Rough figures, taken from calculations and perturbed at random

When P migration by the interstitial mechanism in La2O3 [P-3m1] (hexagonal, charge +5) is calculated with approximate DFT-HSE06 (remark: The lowest form's or the saddle's largest moves, in the smaller cell and then in HSE06, add up to over 0.8 Å, so HSE06's value is less sure), the migration barrier (within the (0 0 1) plane) is 2.43 eV.
When interstitial Ta (Ta(i)) diffusion in ordered ferroelectric HfZrO4 (doubly positive, unpaired electrons: 1) is calculated with approximate DFT-r2SCAN, the migration barrier (along [0 0 1]) is 2.65 eV.
When the Nb-S pair (Nb(Hf)–S(O)) in monoclinic HfO2 [P21/c] is calculated with approximate DFT-HSE06 (remark: a level of Nb_Hf–S_O may be missing), the binding energy (positive if they attract) (Nb_Hf(+1) + S_O(+2) → Nb_Hf–S_O(+3)) is -0.48 eV.
We ran approximate DFT-HSE06 on the B-Li pair (B(Al)–Li(Al)) in aluminum nitride AlN and found that its binding energy (positive if they attract) (B_Al(0) + Li_Al(-2) → B_Al–Li_Al(-2)) is 0.12 eV.